Crystal & Method & Remark & Result \\
\hline
germanium–Al0.125Ga0.875P0.5Sb0.5 heterointerface, pseudomorphic on GaAs(110) & ML-HSE06 + spin-orbit coupling & this method failed a lab check & conduction-band offset (Al0.125Ga0.875P0.5Sb0.5 minus Ge) 0.12 eV \\
gallium arsenide–In0.4375Ga0.5625As0.9375P0.0625 heterointerface, pseudomorphic on InAs(001) & ML-HSE06 + spin-orbit coupling & this method failed a lab check & conduction-band offset (In0.4375Ga0.5625As0.9375P0.0625 minus GaAs) -0.08 eV \\
In0.125Ga0.875As0.5P0.5/In0.5625Al0.25Ga0.1875As0.1875P0.8125 on GaP0.9375Sb0.0625(001) & ML-HSE06 + spin-orbit coupling & this method failed a lab check & conduction-band offset (In0.5625Al0.25Ga0.1875As0.1875P0.8125 minus In0.125Ga0.875As0.5P0.5) -0.19 eV \\
zinc oxide–Mg0.25Cd0.125Zn0.625O heterointerface, pseudomorphic on AlN(0001) & ML-HSE06 + spin-orbit coupling & this method failed a lab check & conduction-band offset (Mg0.25Cd0.125Zn0.625O minus ZnO) -0.02 eV \\
Hg0.0625Zn0.375Cd0.5625S0.1875Se0.8125–In0.1875Al0.75Ga0.0625As0.25Sb0.75 heterointerface, pseudomorphic on InAs(001) & ML-HSE06 + spin-orbit coupling & this method failed a lab check & conduction-band offset (In0.1875Al0.75Ga0.0625As0.25Sb0.75 minus Hg0.0625Zn0.375Cd0.5625S0.1875Se0.8125) 1.10 eV \\
InxGa1−xSb (x = 0.0625)–aluminum arsenide heterointerface, pseudomorphic on GaP(001) & ML-HSE06 + spin-orbit coupling & this method failed a lab check & conduction-band offset (AlAs minus In0.0625Ga0.9375Sb) -0.02 eV \\
aluminum arsenide–GaAs1−xPx (x = 0.25) heterointerface, pseudomorphic on GaAs(001) & ML-HSE06 + spin-orbit coupling & this method failed a lab check & conduction-band offset (GaAs0.75P0.25 minus AlAs) 0.05 eV \\
InAs1−xSbx (x = 0.125)–In0.8125Ga0.1875As0.8125Sb0.1875 heterointerface, pseudomorphic on GaSb(001) & ML-HSE06 + spin-orbit coupling & this method failed a lab check & conduction-band offset (In0.8125Ga0.1875As0.8125Sb0.1875 minus InAs0.875Sb0.125) 0.04 eV \\
CdS0.375Se0.625/Al0.4375Ga0.5625Sb on GaSb(110) & ML-HSE06 + spin-orbit coupling & this method failed a lab check & conduction-band offset (Al0.4375Ga0.5625Sb minus CdS0.375Se0.625) 1.11 eV \\
GaAs0.5625P0.4375/AlAs0.0625P0.9375 on GaP(001) & ML-HSE06 + spin-orbit coupling & this method failed a lab check & conduction-band offset (AlAs0.0625P0.9375 minus GaAs0.5625P0.4375) -0.62 eV \\
In0.375Al0.625P0.9375Sb0.0625/Al0.875Ga0.125As on InP(001) & ML-HSE06 + spin-orbit coupling & this method failed a lab check & conduction-band offset (Al0.875Ga0.125As minus In0.375Al0.625P0.9375Sb0.0625) 0.11 eV \\
InxAl1−xSb (x = 0.1875)–InxAl1−xSb (x = 0.125) heterointerface, pseudomorphic on In0.375Ga0.625Sb(001) & ML-HSE06 + spin-orbit coupling & this method failed a lab check & conduction-band offset (In0.125Al0.875Sb minus In0.1875Al0.8125Sb) -0.03 eV \\
Si1−xGex (x = 0.40625)–indium phosphide heterointerface, pseudomorphic on InP(001) & ML-HSE06 + spin-orbit coupling & this method failed a lab check & conduction-band offset (InP minus Si0.59375Ge0.40625) 0.31 eV \\
Si1−xGex (x = 0.21875)–Ge1−xSnx (x = 0.03125) heterointerface, pseudomorphic on GaP(001) & ML-HSE06 + spin-orbit coupling & this method failed a lab check & conduction-band offset (Ge0.96875Sn0.03125 minus Si0.78125Ge0.21875) 0.22 eV \\
indium phosphide–Zn0.0625Cd0.375Mg0.5625S heterointerface, pseudomorphic on Ge(110) & ML-HSE06 + spin-orbit coupling & this method failed a lab check & conduction-band offset (Zn0.0625Cd0.375Mg0.5625S minus InP) 0.24 eV \\
In0.75Ga0.25As0.4375P0.5625–InAs1−xPx (x = 0.8125) heterointerface, pseudomorphic on InP(001) & ML-HSE06 + spin-orbit coupling & this method failed a lab check & conduction-band offset (InAs0.1875P0.8125 minus In0.75Ga0.25As0.4375P0.5625) 0.06 eV \\